Estimates, from a fitted model

ML-estimated volume per atom V₀ [Å³ per atom]
As2 I1 La1 O4 (P4/mmm, no. 123), 18.09
Cu1 Er1 I1 O6 Te2, 17.30
As1 Cu6 Se6, 19.58
La1 Li1 O2, 13.39
C1 Ca1 O3 Sr1, 14.58
Li3 N1 O19 Ta6, 11.41
SrCu(OS)₄·S₂O, 18.09
Ba2LuZn3O7, 14.57
Bi4 Eu1 Lu1 O9, 15.68
Ta₂H₆C₂Te₂Cl₈O, 20.3
As1 Li2 N1 O6, 10.53
Ce4 Co21 Pt10 (C2/m, no. 12), 14.42
BaVSe₀.₆O₂.₃, 15.57
B1 H5 Sr1, 10.52
FeH₂C₂N₈O₃, 13.08
Br1 Cl6 O2 V1, 24.9
B₂H₄C₆SN₂F₆, 11.81
As1 Cl3 O1, 24.6
Ca1 O6 Os1 Sr1 Zn1, 12.05
In4 S4 Sn1, 25.3
Pnma YbCuSb, 22.0
F13 K5 Pt2, 15.11
F35 Nb7 Te8 (P2₁/c, no. 14), 17.86
In1 K3 P2, 31.5